Surrogate-model predictions

According to ML-estimated HSE, the O_{Si}–Ge_{Si} center in 4H-SiC (space group P6_3mc) has a binding energy for Ge_{Si}^0 + O_{Si}^0 → (Ge_{Si}-O_{Si})^0 (energy released on pairing) of 0.24 eV.

At the estimated HSE level, As on Hf's site next to interstitial vanadium (V, which isn't a vacancy) in monoclinic HfO2 (space group P21/c) shows a binding energy for As_{Hf}^3- + vanadium_{i}^0 → (As_{Hf}-vanadium_{i})^3- (energy released on pairing) of 1.72 eV.